{"compound": "GaS (0001) [P6_3/mmc] on a Cu2HgSiTe4 (001) [I-42m] substrate", "method": "ML-r2SCAN+rVV10 with HSE06 band edges", "barrier height for holes going from GaS to Cu2HgSiTe4 [eV]": -1.6}
{"compound": "Re(0001) on MoB(110) (α-MoB structure)", "method": "ML-r2SCAN+rVV10", "remark": "this method failed a lab check", "ideal work of separation (W_sep) [J/m²]": 4.7}
{"compound": "Cs2Hf(NO)Cl5·2H2O", "space_group": "P21/c", "system": "Cs migration by the vacancy mechanism, charge: 1, path: the easiest", "method": "ML-HSE06 on a learned potential's paths", "migration barrier [eV]": 0.4}
{"compound": "a-SiO2/a-HfO2 interface with B–Pa oxide interlayer (cation ratio 50:50, total cation dose 3.6×10¹⁴ cm⁻²)", "method": "ML-DFT (r2SCAN)", "remark": "a learned potential made the glass; this method failed a lab check; the HfO2 is largely crystalline", "threshold voltage shift [V]": -0.24}
{"compound": "Ti2CCl2/GaSe monolayer contact", "method": "ML-r2SCAN+rVV10", "unrelaxed separation energy per unit area [J/m²]": 0.2}
{"compound": "LaLu2ScTe6", "space_group": "R3, No. 146", "method": "ML-hybrid DFT (HSE06)", "estimated E_gap [eV]": 1.7}
{"compound": "Zr3Fe14Pd15C8", "space_group": "P-3m1", "method": "ML-DFT (r2SCAN)", "free-carrier plasma frequency [eV]": 2.4}
{"compound": "VLa/amorphous Al2O3 interface", "method": "ML-DFT (r2SCAN)", "remark": "a learned potential made the glass; this method failed a lab check", "effective work function [eV]": 3.3}